At the ML-r²SCAN+rVV10 level, SrBe3Ag2 (P6/mmm) shows a shear modulus of 33.8 GPa.
At the ML-r²SCAN+rVV10 level, CaZrCu2 (R-3m, #166) shows a shear modulus of 27.5 GPa.
According to ML-r²SCAN, ScIn4Pd3F21 (R-3, #148) has a shear modulus of 24.8 GPa.
At the ML-r²SCAN+rVV10 level, Ba4CaCl10 (Immm, #71) shows a shear modulus of 14.5 GPa.
At the ML-r²SCAN level, Ba4GaGe4O (Amm2) shows a shear modulus of 25.6 GPa.
According to ML-r²SCAN, TiTa2B4 (Immm, #71) has a shear modulus of 244 GPa.
At the ML-r²SCAN level, CuMgScSe3 (P21/m) shows a shear modulus of 29.0 GPa.
At the ML-r²SCAN+U+rVV10 level, Mn9TcO8(SbO4)2 (R-3m, #166) shows a shear modulus of 45.0 GPa.
At the ML-GGA-PBEsol level, AlRuPd (R-3m, #166) shows a shear modulus of 77 GPa.
According to ML-r²SCAN, BaRuGe (P4/nmm, #129) has a shear modulus of 18.5 GPa.
At the ML-r²SCAN level, La9Al2Ni4C18 (C2/m) shows a shear modulus of 48.8 GPa.
At the ML-r²SCAN level, Ba6Nd2Sc9Re4Pd6 (C2/m, #12) shows a shear modulus of 15.7 GPa.